Output of a DFT surrogate for real and hypothetical materials

Calculations on monoclinic NiAl₈W₇O₃₂ (C2, #5) with ML-r2SCAN+U+rVV10 yield an elastic shear modulus of 130 GPa.
Calculations on VSb₂ deposited on Cd₂SeTe(110) with ML-r2SCAN yield a specific interfacial energy of 0.68 J/m².